* Cs3 Li1 Pu1 S3 Se3 (Cmcm), 300 K: ML-r²SCAN+rVV10 lattice thermal conductivity κ_pure of isotopically pure material 0.80 W/m-K
* Bi2ZrO5 (Cmc21): ML-r²SCAN mean κ_lat at 300 K with no phonon–isotope scattering (r2SCAN phonon BTE) 1.43 W/m-K
* Mg3CdTe4 (I-42m), temperature: 300: ML-r²SCAN mean κ_lat at 300 K with no phonon–isotope scattering (r2SCAN phonon BTE) 6.7 W/m-K
* Be1 Cd1 S2 (P-4m2), temperature: 300: ML-r²SCAN+rVV10 mean κ_lat at 300 K with no phonon–isotope scattering (r2SCAN phonon BTE) 14.0 W/m-K
* Bi4 Mg1 S7 (P-3m1): ML-r²SCAN+rVV10 mean κ_lat at 300 K with no phonon–isotope scattering (r2SCAN phonon BTE) 2.06 W/m-K
* As9 Cd4 P1 Zn1 (Cm), 300 K: ML-r²SCAN+rVV10 lattice thermal conductivity κ_pure of isotopically pure material 3.15 W/m-K
* Cu1 Se3 Tl1 Zr1 (Cmcm): ML-r²SCAN mean κ_lat at 300 K with no phonon–isotope scattering (r2SCAN phonon BTE) 1.09 W/m-K
* Al2 Ba1 N4 Si1 (Pmn2_1), temperature: 300: ML-r²SCAN+rVV10 mean κ_lat at 300 K with no phonon–isotope scattering (r2SCAN phonon BTE) 17.0 W/m-K
* As2 Hg1 Sr2 (Cmc2_1), 300 K: ML-r²SCAN+rVV10 lattice thermal conductivity κ_pure of isotopically pure material 1.11 W/m-K
* As3 La2 N7 (C2/c), 300 K: ML-r²SCAN lattice thermal conductivity κ_pure of isotopically pure material 6.0 W/m-K
* Bi2 Ge2 O13 Sn3 (Cmmm), temperature: 300: ML-r²SCAN mean κ_lat at 300 K with no phonon–isotope scattering (r2SCAN phonon BTE) 7.1 W/m-K
* In1 S4 Sc2 (Pmn2_1), temperature: 300: ML-r²SCAN mean κ_lat at 300 K with no phonon–isotope scattering (r2SCAN phonon BTE) 1.59 W/m-K
* Cs2 Pb1 Po1 Se1 (P2_1/m), 300 K: ML-r²SCAN lattice thermal conductivity κ_pure of isotopically pure material 0.34 W/m-K
* Co1 Sb1 Zr1 (F-43m), 300 K: ML-r²SCAN lattice thermal conductivity κ_pure of isotopically pure material 25.4 W/m-K
* BeAl2B28 (P-62m): ML-r²SCAN mean κ_lat at 300 K with no phonon–isotope scattering (r2SCAN phonon BTE) 10.2 W/m-K
* Ba1 Li1 N1 (Pnma), temperature: 300: ML-r²SCAN+rVV10 mean κ_lat at 300 K with no phonon–isotope scattering (r2SCAN phonon BTE) 3.18 W/m-K
* Ca2 Hf1 O8 Sr2 Ti1 (P-1), temperature: 300: ML-r²SCAN mean κ_lat at 300 K with no phonon–isotope scattering (r2SCAN phonon BTE) 2.58 W/m-K
* Al2 Mn1 Te4 (I-42m), 300 K: ML-r²SCAN+rVV10 lattice thermal conductivity κ_pure of isotopically pure material 7.0 W/m-K
* Ge1 N1 O3 P1 (P1), 300 K: ML-r²SCAN lattice thermal conductivity κ_pure of isotopically pure material 14.2 W/m-K
* BaCaB12O8N8 (C2), temperature: 300: ML-r²SCAN mean κ_lat at 300 K with no phonon–isotope scattering (r2SCAN phonon BTE) 10.5 W/m-K
* In1 Na3 S6 Sc2 (C2/m): ML-r²SCAN mean κ_lat at 300 K with no phonon–isotope scattering (r2SCAN phonon BTE) 2.60 W/m-K
* Nb1 Rb1 Te2 (P-6m2), 300 K: ML-r²SCAN+rVV10 lattice thermal conductivity κ_pure of isotopically pure material 4.2 W/m-K
* Ag2 Ge1 Mg1 S3 Se1 (Cm): ML-r²SCAN mean κ_lat at 300 K with no phonon–isotope scattering (r2SCAN phonon BTE) 0.83 W/m-K
* F5 Hf1 Li1 (C2/c), 300 K: ML-r²SCAN lattice thermal conductivity κ_pure of isotopically pure material 2.37 W/m-K